Ge3P4 (space group Pm) by ML-r²SCAN+rVV10 -> E_form 0.01 eV atom⁻¹
R3m GeTe(11-20) on Pnma PbCl2(100) by ML-r²SCAN+rVV10 with HSE06 band edges -> valence-band edge of the film above that of the substrate 3.12 eV
Y6OsCl10 (space group No. 2) by ML-r²SCAN+rVV10 -> effective hole mass 2.15 m_e
Rb2ReO2F4 (space group Cmc21), O on F's site by ML-HSE06 (remark: further charges may be stable) -> transition level ε(+/0) measured from the VBM 0.62 eV
Ca0.5Pb0.5Zr0.5Ge0.5O3/NaSbO3 on PrScO3(001) by an ML model of a dielectric-dependent hybrid with spin–orbit coupling (remark: this method failed a lab check) -> valence-band edge of the first layer above that of the second layer 1.49 eV
B0.6Si0.4OxNy glass (N/(N+O) = 0.71) by ML-r2SCAN (remark: a learned potential made the glass) -> static k value 5.89
Ni(001)/scheelite-structured LiYF4(101) interface by ML-r²SCAN+rVV10 (remark: this method failed a lab check) -> interfacial cleavage energy 0.63 J m-2
Ag16Hg7SiSn8Se8S24 (space group Cm) by ML-HSE06 -> predicted band gap 0.93 eV
ZrPt3Al2 (space group No. 123) by ML-r2SCAN -> compression modulus 200 GPa
Na2Ti6O13 (space group No. 12), C replacing O (C_O) by ML-HSE06 (remark: further charges may be stable) -> acceptor ionization energy (0/−) 2.88 eV
amorphous SiBaLaOx (Si:Ba:La = 87:7:6) by ML-r²SCAN+rVV10 (remark: a learned potential made the glass) -> tensile modulus 62 GPa
KLi3ThO4 (space group No. 8) by ML-r2SCAN -> electron band mass 0.79 m_e
(100) BaCuSe surface (space group No. 198) by ML-r²SCAN+rVV10 -> workfunction 2.54 eV
CdMn2Fe2(PO4)4 (space group No. 6) by ML-HSE06 -> predicted band gap 1.72 eV
BaCl2F8 (space group No. 82) by ML-r2SCAN -> electron band mass 6.1 m_e
CaBi2S4 (space group Pccm) by ML-r²SCAN+rVV10 (remark: without LO-TO splitting) -> highest phonon wavenumber at q = 0 (without LO–TO splitting) 302 cm^-1
CaAl2GeH4PbO10 (space group No. 4) by ML-r2SCAN -> effective hole mass 5.7 m_e
junction between AlP0.625Sb0.375 and GaAs (substrate: GaAs0.75Sb0.25(001)) by ML-HSE06 with spin–orbit coupling (remark: this method failed a lab check) -> conduction-band edge of the second layer above that of the first layer -0.14 eV
(11-26) SrMg2Au4Zn surface (space group No. 166) by an ML model of the study of adsorption in HSE06+D4 (starting from r²SCAN+rVV10's structures) -> adsorption energy of sulfur from HSE06 with the D4 dispersion correction -1.78 eV
Pu6Mg3In3Ag2Au4 (space group P-62m) by ML-r2SCAN -> E_form -0.51 eV atom⁻¹
crystalline Hf3VN4/amorphous HfO2 by ML-r2SCAN (remark: a learned potential made the glass) -> unrelaxed W_sep 2.47 J m-2
(103) Y2AlSe2 surface (space group No. 139) by an ML model of the study of adsorption in HSE06 (starting from r²SCAN's structures) -> hydrogen adsorption energy calculated with the HSE06 hybrid functional -0.38 eV
(100) Ti3Zn2B2 surface (space group No. 65) by ML-r2SCAN -> workfunction 4.15 eV
(0001) NaHoCd2S4 surface (space group No. 164) by ML-r2SCAN (remark: 4f levels left out) -> VBM depth below vacuum 3.51 eV